Estimates from a network trained on simulations for known or invented materials:

ML-r2SCAN+rVV10 predicts that K₂GeSeS₂ in C2/m has an isochoric specific heat at 298 K of 0.476 J/(g K).
ML-r2SCAN predicts that K₅Au₃Hf₄O₁₂ in Pmmm has an isochoric specific heat at 298 K of 0.292 J/(g K).
ML-r2SCAN gives Rb₂K₂WO₅ in P-1 an isochoric specific heat at 298 K of 0.411 J/(g K).
ML-r2SCAN predicts that LaRhGa6 in P4/mmm has an isochoric specific heat at 298 K of 0.286 J/(g K).